These calculated values have been blurred a little, so none is exact.

Q: What is the approximate HSE06 hybrid DFT change in band offsets (germanium relative to silicon) for Pb in place of Ge or Si at the interface of Ge on Si(111) (1.95×10¹⁴ per cm²)? A: -0.04 eV.
Note on substitutional Sc on the Al or Ga site at the AlAs/GaAs(001) heterointerface (1.56×10¹⁴/cm²): band offset shift (AlAs − GaAs) with approximate r2SCAN meta-GGA is about 0.02 eV.
As for substitutional Sc on the Al or Ga site at the Al₀.₂₅Ga₀.₇₅N/GaN(0001) heterointerface (2.85×10¹⁴/cm²), the band offset shift (Al₀.₂₅Ga₀.₇₅N − GaN) with approximate HSE06 hybrid DFT comes out at -0.02 eV.
For substitutional S on the Ge site at the GaAs/Ge(001) interface (1.55×10¹⁴/cm²), the band line-up shift (GaAs minus Ge) at the approximate HSE06 hybrid DFT level of theory is about 0.45 eV.
With the approximate r2SCAN meta-GGA functional, the band offset shift (Al₀.₅Ga₀.₅As − GaAs) for antimony substituted for arsenic at the interface of Al₀.₅Ga₀.₅As grown on GaAs(001) (0.78×10¹⁴/cm²) works out to 0.00 eV.
